Estimated by a model fitted to DFT

Compound & Theory & Remark & Work of interfacial separation [J/m^2] \\
\hline
ScRh$_3$(110)/CaF$_2$(110) interface & surrogate r²SCAN+rVV10 & this method failed a lab check: work of separation & 1.27 \\
P4132 Nb3Al2C(100) on Fm-3m TbTe(100) & surrogate r²SCAN+rVV10 & - & 1.74 \\
YPt$_3$(100)/Ti$_5$Te$_4$(110) interface & surrogate r²SCAN+rVV10 & - & 2.25 \\
Pm-3n W(100) on P-4m2 InGaP2(001) [zincblende (100)] & surrogate r²SCAN+rVV10 & this method failed a lab check: work of separation & 3.41 \\